Y7V2Se2 (space group Imm2) / ML-r²SCAN / logarithmic derivative of the magnetic moment with respect to volume 1.26
Ag3MnCr2S6 (space group C2/m) / ML-r²SCAN / logarithmic derivative of the magnetic moment with respect to volume 0.34
MnTi2(PSe4)3 (space group R-3c) / ML-r²SCAN+U / logarithmic derivative of the magnetic moment with respect to volume 0.19
FeTiPt4 (space group P4/mmm) / ML-r²SCAN / logarithmic derivative of the magnetic moment with respect to volume 0.49
Cu5MgO8 (space group F-43m) / ML-r²SCAN / logarithmic derivative of the magnetic moment with respect to volume 0.13
Zn18Cr5Au12 (space group Cmcm) / ML-r²SCAN / logarithmic derivative of the magnetic moment with respect to volume 0.52
La3Co13B2 (space group P6/mmm) / ML-r²SCAN / logarithmic derivative of the magnetic moment with respect to volume 0.97
CeNiGeH (space group Pnma) / ML-r²SCAN / logarithmic derivative of the magnetic moment with respect to volume 1.41
LaMnGeN (space group P4/nmm) / ML-r²SCAN / logarithmic derivative of the magnetic moment with respect to volume 0.68
MgCoMn3O8 (space group C2/m) / ML-r²SCAN+U / logarithmic derivative of the magnetic moment with respect to volume 0.27
La2MnIr2PdPt (space group Pmmm) / ML-r²SCAN / logarithmic derivative of the magnetic moment with respect to volume 0.53
MgCo2O4 (space group Imma) / ML-r²SCAN+U / logarithmic derivative of the magnetic moment with respect to volume 0.49
MnCoIrAl (space group F-43m) / ML-r²SCAN / logarithmic derivative of the magnetic moment with respect to volume 0.71
InCrF6 (space group R-3) / ML-r²SCAN+U / logarithmic derivative of the magnetic moment with respect to volume 0.02
Ca2B2Mo14W2O53 (space group Ima2) / ML-r²SCAN+U / logarithmic derivative of the magnetic moment with respect to volume 0.14
Ca2MnPt3Sb4 (space group I-4m2) / ML-r²SCAN / logarithmic derivative of the magnetic moment with respect to volume 0.36